* CdAl4Sb4Se(11-20) surface in R3m, No. 160, from the bulk band edges: ML-HSE valence band maximum below the vacuum level 5.24 eV